amorphous silicon magnesium oxide (Si0.9Mg0.1O1.9) by ML-r2SCAN (remark: a learned potential made the glass) → formation energy -2.9 eV per atom
amorphous SiO2-Ta2O5-TiO2 (molar ratio 84.8:8.7:6.5) by ML-r2SCAN (remark: a learned potential made the glass) → formation energy -2.9 eV per atom
amorphous Sb24Te76 by ML-r2SCAN+D3 (remark: a learned potential made the glass) → formation energy 0.0 eV per atom
amorphous Se-Si-Ge (26 at.% Si and 16 at.% Ge, balance Se) by ML-r2SCAN+D3 (remark: a learned potential made the glass) → formation energy -0.3 eV per atom
amorphous Si10Ga4Se60Te26 by ML-r2SCAN+D3 (remark: a learned potential made the glass) → formation energy -0.1 eV per atom
amorphous Sb31Al10Te31S28 by ML-r2SCAN+D3 (remark: a learned potential made the glass) → formation energy -0.3 eV per atom
amorphous Se-Ge-Sb-Ga (13 at.% Ge, 11 at.% Sb and 5 at.% Ga, balance Se) by ML-r2SCAN+D3 (remark: a learned potential made the glass) → formation energy -0.2 eV per atom
amorphous scandium oxide by ML-r2SCAN (remark: a learned potential made the glass) → formation energy -3.4 eV per atom
amorphous silicon yttrium tantalum oxide (Y/(Si+Y+Ta) = 0.35, Ta/(Si+Y+Ta) = 0.27) by ML-r2SCAN (remark: a learned potential made the glass) → formation energy -3.2 eV per atom
amorphous scandium silicon aluminum oxide (Si/(Sc+Si+Al) = 0.4, Al/(Sc+Si+Al) = 0.2) by ML-r2SCAN (remark: a learned potential made the glass) → formation energy -3.2 eV per atom
amorphous S-Se-As-Sb (30 at.% Se, 22 at.% As and 18 at.% Sb, balance S) by ML-r2SCAN+D3 (remark: a learned potential made the glass) → formation energy -0.1 eV per atom
amorphous Mg59Al37As4 oxide by ML-r2SCAN (remark: a learned potential made the glass) → formation energy -2.9 eV per atom
amorphous yttrium silicon tantalum oxide (Si/(Y+Si+Ta) = 0.31, Ta/(Y+Si+Ta) = 0.2) by ML-r2SCAN (remark: a learned potential made the glass) → formation energy -3.4 eV per atom
amorphous Se-Ge-Sb (17 at.% Ge and 13 at.% Sb, balance Se) by ML-r2SCAN+D3 (remark: a learned potential made the glass) → formation energy -0.1 eV per atom
amorphous SiYON (25.3 at.% Si, 10.4 at.% Y, 60.4 at.% O and 3.9 at.% N) by ML-r2SCAN (remark: a learned potential made the glass) → formation energy -3.0 eV per atom
amorphous ScSiON (25.3 at.% Sc, 13.6 at.% Si, 53.2 at.% O and 7.9 at.% N) by ML-r2SCAN (remark: a learned potential made the glass) → formation energy -3.1 eV per atom
amorphous GaMgScON (33.8 at.% Ga, 6.6 at.% Mg, 3.5 at.% Sc, 43.2 at.% O and 12.9 at.% N) by ML-r2SCAN (remark: a learned potential made the glass) → formation energy -2.0 eV per atom
amorphous Te-Sb-Se-Ge-Si (14 at.% Sb, 11 at.% Se, 8 at.% Ge and 5 at.% Si, balance Te) by ML-r2SCAN+D3 (remark: a learned potential made the glass) → formation energy 0.0 eV per atom
amorphous Al42Ta42Sc16 oxide by ML-r2SCAN (remark: a learned potential made the glass) → formation energy -3.1 eV per atom
amorphous silicon aluminum yttrium oxide (Al/(Si+Al+Y) = 0.25, Y/(Si+Al+Y) = 0.2) by ML-r2SCAN (remark: a learned potential made the glass) → formation energy -3.1 eV per atom
amorphous As-Ga-Ge (40 at.% Ga and 7 at.% Ge, balance As) by ML-r2SCAN+D3 (remark: a learned potential made the glass) → formation energy -0.4 eV per atom
amorphous As31Sb8Se29S32 by ML-r2SCAN+D3 (remark: a learned potential made the glass) → formation energy -0.1 eV per atom
amorphous As37P12Se51 by ML-r2SCAN+D3 (remark: a learned potential made the glass) → formation energy 0.0 eV per atom
amorphous Si-Ti-O (cation ratio Si:Ti = 56:44) by ML-r2SCAN (remark: a learned potential made the glass) → formation energy -2.9 eV per atom